Estimated by a model fitted to DFT

* wurtzite GaN, complex of substitutional hafnium on the gallium site and substitutional niobium on the gallium site (Hf_Ga–Nb_Ga): ML-HSE06 (remark: shallow levels aren't counted) (2+/3+) thermodynamic transition level above the valence band edge 1.56 eV
* monoclinic HfO2, complex of substitutional fluorine on the oxygen site and a copper interstitial defect (F_O–Cu_i): ML-predicted HSE06 (remark: shallow levels aren't counted) (2-/0) thermodynamic transition level above the valence band edge 5.37 eV
* rutile TiO2 (P42/mnm), W on Ti's site next to a vacancy of O: ML-predicted HSE06 (remark: shallow levels aren't counted) (2+/3+) thermodynamic transition level above the valence band edge 2.87 eV
* θ-Al2O3 (C2/m), complex of substitutional nitrogen on the oxygen site and a copper interstitial defect (N_O–Cu_i): ML-estimated HSE06 (remark: shallow levels aren't counted) (+/2+) thermodynamic transition level above the valence band edge 1.51 eV
* bixbyite Y2O3, complex of substitutional nitrogen on the oxygen site and substitutional sodium on the yttrium site (N_O–Na_Y): ML-estimated HSE06 (remark: shallow levels aren't counted) (3-/2-) thermodynamic transition level above the valence band edge 3.48 eV
* monoclinic ZrO2 (P21/c), Nb on Zr's site next to Te on O's site: ML-HSE06 (remark: shallow levels aren't counted) (5+/7+) thermodynamic transition level above the valence band edge 0.52 eV
* 4H-SiC (P63mc), Pt on Si's site next to Ti on Si's site: estimated HSE06 (remark: shallow levels aren't counted) (-/0) thermodynamic transition level above the valence band edge 1.4 eV
* cubic diamond (C), complex of sulfur at a substitutional site and a lithium interstitial defect (S_C–Li_i): ML-predicted HSE06 (remark: shallow levels aren't counted) (0/+) thermodynamic transition level above the valence band edge 3.59 eV